Estimates, from a fitted model

Each compound, then its ML-estimated bulk modulus [GPa]
Ba0.92Ni4Sb4.5Sn7.5 is 83
YAs2S2N3 is 56
Ni5Cu is 176
FBr is 9.6
Cu3ScAsO7 is 103
Cs2Bi2O4 is 24.2
Br2Cu3Ho2Te5 is 33.4
In12Fe4Cr is 76
Mo2Ce4N11 is 152
VCa2SO6 is 67
KBr0.3I0.7 (Pm-3m) is 13.3
Ba3Mo0.95W0.05VO8.5 is 58
Pm2O2.7B0.3 is 142
YbAs0.94P0.06 is 85
LaSiS3F is 53
FePt2P5 is 199
Cd0.99Sr0.01CO3 is 98
Nb0.7Mo0.3 is 199
OsCu2O4 is 157
InCl3O9 is 18.9
Hf5Sb0.53Co0.3Sn2.7 is 118
Sn0.9Sb0.1 is 46.7
LuGe6 is 80
RbP3 is 12.9